Estimates for ideal, clean interfaces

hexagonal WC(10-10) covered by orthorhombic YGe3(001); ML-r²SCAN+rVV10; work of separation: 2.8 J/m²
rhombohedral HgIn(01-12) covered by cubic LaPt2(111); ML-r²SCAN+rVV10; work of separation: 2.25 J/m²
face-centered cubic Al(111) covered by CuAu-type NbIr(100); ML-r²SCAN+rVV10; work of separation: 4.69 J/m²
rhombohedral LaCuO2(01-12) covered by cubic YPt3(111); ML-r²SCAN+rVV10 (remark: this method failed a lab check: work of separation); work of separation: 1.46 J/m²
tetragonal AgTaF6(110) covered by hexagonal Nb3S4(10-10); ML-r²SCAN+rVV10 (remark: this method failed a lab check: work of separation); work of separation: 1.12 J/m²
C49 ZrSi2(021) covered by FeB-type ZrGe(110); ML-r²SCAN+rVV10; work of separation: 2.42 J/m²
rhombohedral SnSb2Te4(0001) covered by D03 LaMg3(100); ML-r²SCAN+rVV10 (remark: this method failed a lab check: work of separation); work of separation: 1.92 J/m²
orthorhombic GeS(001) covered by orthorhombic PtGe2(110); ML-r²SCAN+rVV10 (remark: this method failed a lab check: work of separation); work of separation: 0.49 J/m²